| Compound | Symmetry | System | Method | Remark | Result |
|---|---|---|---|---|---|
| KNb0.5Sb0.5O3–SrZr0.25Ti0.75O3 heterointerface, pseudomorphic on Ba0.5Sr0.5Zr0.25Sn0.75O3(001) | - | - | an ML model of a dielectric-dependent hybrid + spin-orbit coupling | this method failed a lab check | conduction band offset E_c(second layer) − E_c(first layer) -0.24 eV |
| amorphous Co87B13 oxynitride with 17% N | - | - | ML-r2SCAN meta-GGA | a learned potential made the glass | static relative permittivity 12.7 |
| Fm-3m K2SiF6(111) on P63/mmc LiO(10-10) | - | - | ML-r2SCAN+rVV10 | this method failed a lab check | work per unit area to separate the interface into two free surfaces 0.38 J m-2 |
| GaSb/In0.625Ga0.375As0.25P0.75 on GaAs0.8125Sb0.1875(001) | - | - | ML-HSE06 + spin-orbit coupling | this method failed a lab check | valence band offset E_v(first layer) − E_v(second layer) 1.29 eV |
| WCo3 | P6_3/mmc | - | ML-r2SCAN meta-GGA | - | bulk modulus 255 GPa |
| As2S9 | P321 | - | ML-r2SCAN+rVV10 | - | effective mass of electrons 1.35 mₑ |
| BaSrCaH2Se2 | I4mm | - | ML-r2SCAN meta-GGA | - | clamped-ion permittivity ε_∞ computed with the r2SCAN functional 4.68 |
| Cs5Sc5Zn3Cu2O15 | Cmcm | - | ML-r2SCAN meta-GGA | - | clamped-ion permittivity ε_∞ computed with the r2SCAN functional 4.21 |
| CH4N3Cs | Pnma | - | ML-HSE06 hybrid DFT | - | predicted E_gap 5.46 eV |
| Cu2Bi4Mo9Pd | P4/mmm | (001) facet | ML-r2SCAN+rVV10 | - | surface energy per unit area 0.29 J m-2 |
| silicon boron aluminum oxynitride glass (Si0.76B0.21Al0.03O0.418N0.975) | - | - | ML-r2SCAN with HSE06's shift | a learned potential made the glass; this method failed a lab check | predicted optical band gap (Tauc) 4.71 eV |
| Fe9In | R-3m | - | ML-r2SCAN meta-GGA | - | bulk modulus 155 GPa |
| Y10Ge3Sb3 | P-62m | - | ML-r2SCAN meta-GGA | - | plasma energy 2.07 eV |
| ordered GaAs0.875P0.125 | F-43m | - | ML-r2SCAN meta-GGA | - | mean linear CTE at 300 K 6.4 ×10⁻⁶ K⁻¹ |
| amorphous Si58Y18Te24 | - | - | ML-r2SCAN with HSE06's shift | a learned potential made the glass; this method failed a lab check | predicted optical band gap (Tauc) 1.34 eV |
| CuAu6Al | I4/mmm | (103) facet | ML-RPBE | - | energy of chlorine adsorption with the revised Perdew–Burke–Ernzerhof (RPBE) functional -0.89 eV |
| BaLaAuTe2S | P-1 | - | ML-HSE06 hybrid DFT | - | electronic contribution to the dielectric constant 7.71 |
| Si15GeB2C19 | Cmc2_1 | (110) facet, from the bulk band edges | ML-r2SCAN meta-GGA | - | ionization energy 5.63 eV |
| RbWO(P2O7) | P2_1/c | - | ML-r2SCAN+U | - | effective mass of electrons 12.4 mₑ |
| C2/m CuAl(11-2) on Fm-3m RbF(100) | - | - | ML-r2SCAN+rVV10 | this method failed a lab check | work per unit area to separate the interface into two free surfaces 0.66 J m-2 |
| gold (111) on rutile-structured ruthenium dioxide (100) | - | - | ML-r2SCAN+rVV10 | this method failed a lab check | reversible work per unit area to separate the interface into two free surfaces 0.99 J m-2 |
| Ga–Ge–Sb–Te glass (7 at.% Ga, 7 at.% Ge, 4 at.% Sb and 82 at.% Te) | - | - | ML-r2SCAN+D3 | a learned potential made the glass | predicted band gap E_g excluding band-tail states 0.89 eV |
| InAsO4 (indium orthoarsenate) | P2/c | (010) facet | ML-r2SCAN+rVV10 | - | ionization energy 8.01 eV |
| ScPdAl | P-62m | (11-21) facet | ML-RPBE | - | energy of carbon adsorption with the revised Perdew–Burke–Ernzerhof (RPBE) functional 2.19 eV |